# Predictions of a model fitted to DFT for materials that may not exist (not first-principles results)

Crystal	Method	Remark	Density [g/cm³]
melt-quenched amorphous As26Se44S30 (at.%)	ML-r²SCAN+rVV10	a learned potential made the glass	3.71